| Compound | Symmetry | Theory | Remark | Result |
|---|---|---|---|---|
| (111) monoclinic TlHf2S4 surface | P2/c, #13 | ML-r²SCAN | - | γ_surf 0.34 J m-2 |
| monoclinic Ca(IO3)(OH) | Cc, #9 | ML-HSE06 | - | predicted electronic band gap 5.41 eV |
| amorphous Ti48Al35Mo11Si6 oxide | - | ML-r²SCAN | a learned potential made the glass | predicted E_g including tail states 2.74 eV |
| monoclinic ZnB12H12 | C2/c, #15 | ML-r²SCAN | - | average electron effective mass 1.40 m_e |